Properties predicted by machine learning for possibly hypothetical materials.

We ran ML-r²SCAN on tetragonal Sr₆LaSc₃Ge₉Pd₁₄ (space group P-4m2, No. 115) and found that its predicted band-gap energy is 0.0 eV.
We ran ML-r2SCAN+rVV10 with HSE06 band edges on the ZrC(100)/monolayer WSSe (S side down) contact (remark: this method failed a lab check) and found that its n-type SBH is 0.2 eV.
When a V_Si center in triclinic Sr₃Cd₂GaSiSnP₇ (space group P-1, No. 2) (optimal growth conditions for forming the defect) is calculated with ML-r2SCAN with HSE06 band edges (remark: further charges may be stable), the defect formation energy E^f for a mid-gap Fermi level is 1.3 eV.
When Ce10Nb5MoO28 (space group P2/m) is calculated with ML-r2SCAN+U+rVV10, the shear modulus is 66 GPa.